Estimates for ideal, clean interfaces

| formula | functional | remark | ideal work of separation [J/m²] |
|---|---|---|---|
| Im-3m W(111) on C2/c BiO2(111) | ML-estimated r2SCAN+rVV10 | this method failed a lab check: work of separation | 6.05 |
| SnO (001) [P4/nmm] covered by AlP (100) [F-43m] | ML-estimated r2SCAN+rVV10 | - | 0.72 |